Machine-learning estimates, not calculations

We ran ML-predicted r2SCAN+rVV10 on L12 VRh3 (100) on a cubic HfRu (100) substrate and found that its ideal work of separation is 5.33 J/m^2. We ran ML-predicted r2SCAN+rVV10 on Pm-3m CoAl(110) on Fm-3m RaF2(111) (remark: this method failed a lab check: work of separation) and found that its ideal work of separation is 0.94 J/m^2. When hexagonal PbI2 (0001) [4H polytype] on a cubic GaAs (111)A substrate is calculated with ML-predicted r2SCAN+rVV10, the ideal work of separation is 0.24 J/m^2. When hexagonal CdSe (10-10) on a monoclinic CaTiSiO5 (100) substrate is calculated with ML-predicted r2SCAN+rVV10, the ideal work of separation is 0.55 J/m^2. We ran ML-predicted r2SCAN+rVV10 on CrB-type NiB (110) on an orthorhombic Ru5Si3 (110) substrate and found that its ideal work of separation is 4.3 J/m^2. We ran ML-predicted r2SCAN+rVV10 on Bi(0001) on Si-ended CoSi(111) (FeSi structure) (remark: this method has passed no lab check, and failed one on pairs that react) and found that its ideal work of separation is 1.44 J/m^2. When α2-Ti3Al (10-10) on a tetragonal CrO2 (100) substrate is calculated with ML-predicted r2SCAN+rVV10, the ideal work of separation is 5.28 J/m^2. When orthorhombic TiGe2 (111) on a rhombohedral CuGaO2 (01-12) substrate is calculated with ML-predicted r2SCAN+rVV10 (remark: this method failed a lab check: work of separation), the ideal work of separation is 0.72 J/m^2.